Estimated by a model fitted to DFT

I4/mmm In(101) deposited on P-62m TaN(10-11) was studied in ML-estimated r2SCAN+rVV10, where its work of separation W_sep equals 1.69 J m-2.
Fm-3m TiC(100) deposited on R-3m LiRhO2(10-14) was studied in ML-estimated r2SCAN+rVV10 (remark: this method failed a lab check: work of separation), where its work of separation W_sep equals 3.34 J m-2.
Within ML-estimated r2SCAN+rVV10, Pmn21 Ag3PS4(100) deposited on P43212 Y2Ge2O7(001) is found to have a work of separation W_sep of 0.83 J m-2.
Fm-3m Co2FeAl(100) deposited on R-3m Ba2NF(10-14) was studied in ML-estimated r2SCAN+rVV10 (remark: this method failed a lab check: work of separation), where its work of separation W_sep equals 2.24 J m-2.
P63/mmc Ti3AlC2(0001) deposited on I41md TaAs(103) was studied in ML-estimated r2SCAN+rVV10, where its work of separation W_sep equals 3.71 J m-2.
P42/nmc ZrO2(101) deposited on P-3m1 ZrS2(0001) was studied in ML-estimated r2SCAN+rVV10, where its work of separation W_sep equals 0.47 J m-2.
I4/mmm VNi3(112) deposited on I41md NbAs(101) was studied in ML-estimated r2SCAN+rVV10, where its work of separation W_sep equals 3.65 J m-2.
Cmcm ScGe2(010) deposited on F-43m ScAuSn(110) was studied in ML-estimated r2SCAN+rVV10 (remark: this method failed a lab check: work of separation), where its work of separation W_sep equals 2.17 J m-2.
I-42d AgInSe2(110) deposited on P3121 GeO2(01-11) was studied in ML-estimated r2SCAN+rVV10, where its work of separation W_sep equals 1.19 J m-2.
Within ML-estimated r2SCAN+rVV10, Pnnm RuP2(010) deposited on I-42d CuGaSe2(103) is found to have a work of separation W_sep of 1.13 J m-2.
Within ML-estimated r2SCAN+rVV10, Cmcm CrB(010) on Fm-3m Pt(100) is found to have a work of separation W_sep of 6.44 J m-2.
Pm-3m ZrIr3(110) deposited on P4132 Ta3Al2C(110) was studied in ML-estimated r2SCAN+rVV10, where its work of separation W_sep equals 5.76 J m-2.